a-ZrO$_2$ with a Ni$_3$Os metal gate by ML-r2SCAN (remark: a learned potential made the glass) → unrelaxed work of separation 2.0 J/m²
As$_2$Te$_3$(001)/BaSiO$_3$(001) interface by ML-r²SCAN+rVV10 (remark: this method failed a lab check) → work of separation 0.3 J/m²
amorphous S oxynitride with 20% N by ML-r2SCAN (remark: a learned potential made the glass) → predicted gap with tail states 3.1 eV
amorphous 32.5Al$_2$O$_3$-38.4TiO$_2$-29.1HfO$_2$ (mol%) by ML-r2SCAN (remark: a learned potential made the glass) → static dielectric constant 16
CaSiO$_3$ in P2$_1$/c, No. 14, H$_\text{i}$, at the allowed chemical potentials that minimize its formation energy by ML-r²SCAN with HSE06 band edges (remark: further charges may be stable) → formation energy with Fermi level in mid gap 1.1 eV
Li$_4$ZrF$_8$ in Pnma, No. 62 by ML-r2SCAN → formation energy -3.5 eV/atom
HfSeO$_4$ in Cmmm, No. 65, O vacancy (V$_\text{O}$) diffusion, ion charge: -2, path: the easiest by ML-r²SCAN on a learned potential's paths → migration barrier 0.8 eV
Ti$_6$Ge$_5$(010)/ZnTe(110) interface by ML-r²SCAN+rVV10 (remark: this method failed a lab check) → work of separation 1.2 J/m²